Properties predicted by machine learning for possibly hypothetical materials

With ML-r²SCAN+rVV10, we obtain for orthorhombic MgMn2Te5 [Pnnm] a predicted bandgap of 0.00 eV. With ML-r²SCAN with HSE06's shift, we obtain for amorphous Al95Y5 oxide (remark: a learned potential made the glass; this method failed a lab check) a predicted Tauc gap energy ET of 5.70 eV. Calculations on the orthorhombic B2Mo2Pd2SSc(110) surface [Cmmm] with ML-r2SCAN yield a γ_surf of 1.66 J m⁻². With ML-r2SCAN, we obtain for non-crystalline cobalt-titanium-boron (61 at.% Co, 15 at.% Ti and 24 at.% B) (remark: a learned potential made the glass) a dens. of 7.48 g/cc. Calculations on the Pm-3n Cr3Si (110)/P2/c ScTaO4 (110) interface with ML-r²SCAN+rVV10 with HSE06 band edges (remark: this method failed a lab check) yield a Schottky barrier height for electrons of 1.41 eV. Calculations on SrPd(SO4)2 [C2/m] with ML-r2SCAN yield a high-frequency dielectric constant ε∞ of 2.94. Calculations on triclinic CrO24Sc7Y8 [P-1] with ML-HSE06 yield a predicted bandgap of 5.02 eV. Calculations on trigonal C5GaNbSi19Ta [P-3m1] with ML-PBEsol yield a bulk modulus B of 123 GPa. With ML-r²SCAN+rVV10 with HSE06 band edges, we obtain for I-43d Sc4C3 (100) deposited on Pna2_1 CdP2 (100) a valence band offset ΔEv (positive if lower in CdP2) of 1.33 eV. With ML-r²SCAN with HSE06 band edges, we obtain for the NbS/Si (100) interface (remark: this method failed a lab check) a Schottky barrier height for electrons of 0.25 eV. With ML-HSE06, on the structure from r²SCAN, we obtain for orthorhombic Ho3O7Os [C222_1] a high-frequency dielectric constant ε∞ of 4.65. Calculations on LiScF4 [I41/a] with ML-r²SCAN0 (remark: without LO-TO splitting) yield a highest phonon wavenumber at q = 0 (without LO–TO splitting) of 552 cm^-1. Calculations on B_i in triclinic B4O12Sn3 [P1] with ML-r²SCAN with HSE06 band edges (remark: further charges may be stable) yield a (+1/0) level relative to the valence band maximum of 3.88 eV. With ML-r2SCAN, we obtain for the (201) surface of Ta3CN [Pnma] a γ_surf of 2.55 J m⁻². Calculations on trigonal In6Mg10Zn [P-31m] with ML-r2SCAN yield a shear modulus μ of 16.9 GPa. Calculations on Ni_Hf in trigonal HfS2 [P-3m1] with ML-HSE06 (remark: further charges may be stable) yield a (0/-1) level relative to the valence band maximum of 0.50 eV. Calculations on orthorhombic Hf3Mg7O2 [Cmmm] with ML-r2SCAN yield a heat of formation of -0.88 eV atom⁻¹. With an ML model of a dielectric-dependent hybrid+SOC, we obtain for KTa0.5Nb0.5O3/Ca0.5Pb0.5SnO3 on LSAT(001) (remark: this method failed a lab check) a valence band offset ΔEv (positive if lower in Ca0.5Pb0.5SnO3) of -1.02 eV. Calculations on 1L-ZrSe2 in contact with TiS2 with ML-r²SCAN+rVV10 yield an unrelaxed work of separation W_sep of 0.24 J m⁻². With ML-r²SCAN+U, we obtain for monoclinic CoO6PaSr2 [P2_1/c] (300 K) an isotopically pure κph of 3.12 W m-1 K-1. With ML-r2SCAN, we obtain for rhombohedral Cl6Cs2NaNi [R-3m] a predicted bandgap of 0.00 eV. Calculations on a dilute solid solution of magnesium in hexagonal Nb [P6_3/mmc] with ML-r2SCAN yield an impurity solution energy relative to its pure element of 0.74 eV. Calculations on tetragonal Co2GeNi [P4/mmm] with ML-r2SCAN yield a heat of formation of -0.04 eV atom⁻¹. Calculations on tetragonal Cs3O15V4 [I4_1cd] with ML-r2SCAN yield a heat of formation of -2.05 eV atom⁻¹.